Values estimated by a neural network for known or invented materials (not simulated directly):

Within ML-r²SCAN+rVV10, BL FeO(OH) (remark: this method failed a lab check) is found to have a work of separation of 0.912 J/m². The (100) surface plane of monoclinic ScNb$_{3}$O$_{9}$ (scandium niobium oxide) [C2/c, monoclinic] was studied in ML-r²SCAN, where its surface energy equals 0.63 J/m². Within ML-r²SCAN+rVV10, La3In3W2N4 [Fm-3m] is found to have a formation energy of -0.90 eV per atom. Within ML-r²SCAN, monoclinic ordered Hf$_{0.5}$Zr$_{0.5}$F$_{4}$ [C2, monoclinic] is found to have a shear modulus of 51 GPa.